ML-PBEsol predicts that a (201)-oriented HgCd3Se4 surface (P-4m2) has a surface energy of 0.35 J/m2.